the potassium gallium lead fluoride K4Ga2PbF8 (space group C2, no. 5) was studied in ML-DFT-r2SCAN, where its electron effective mass for density of states calculations equals 2.2 mₑ.
Pd9Au2In intermetallic (space group P4/mmm, no. 123) was studied in ML-DFT-r2SCAN, where its reflectivity at 450 nm equals 57 %.